Estimated by a model fitted to DFT

| Crystal | Method | Remark | W_sep [J/m^2] |
|---|---|---|---|
| interface between TiN(001) and TiC(110) | estimated r2SCAN+rVV10 | this method has passed no lab check, and failed one on pairs that react | 3.14 |
| Fm-3m Cu(100) on Fm-3m Pt(110) | estimated r2SCAN+rVV10 | - | 3.83 |
| hexagonal Ta2GaC(0001)/tetragonal HfSiO4(101) interface | estimated r2SCAN+rVV10 | this method failed a lab check: work of separation | 1.71 |
| Ce(111) on La2SiO5(−101) (X1 oxyorthosilicate structure) | estimated r2SCAN+rVV10 | this method failed a lab check: a work of adhesion's change between two substrates | 1.22 |
| cubic V3Sb(110)/cubic SrCl2(110) interface | estimated r2SCAN+rVV10 | this method failed a lab check: work of separation | 1.15 |
| hexagonal ScB2(10-11)/orthorhombic CuTe(001) interface | estimated r2SCAN+rVV10 | - | 0.91 |
| Li(110) on LaScO3(010) (orthorhombic perovskite structure) | estimated r2SCAN+rVV10 | this method failed a lab check: a work of adhesion's change between two substrates | 1.91 |
| monoclinic LaTaO4(100)/cubic PbSe(110) interface | estimated r2SCAN+rVV10 | - | 0.58 |
| I4/mcm Hf2Ge(112) on I-42d CaGeN2(101) | estimated r2SCAN+rVV10 | this method failed a lab check: work of separation | 3.4 |
| I4/mmm VNi3(101) on I41/amd WB(001) | estimated r2SCAN+rVV10 | - | 5.26 |
| cubic NbIr3(100)/GaSe(0001) (P63/mmc) interface | estimated r2SCAN+rVV10 | this method failed a lab check: work of separation | 1.31 |
| Fm-3m ScS(100) on Pnma SrSnO3(010) | estimated r2SCAN+rVV10 | this method failed a lab check: work of separation | 2.52 |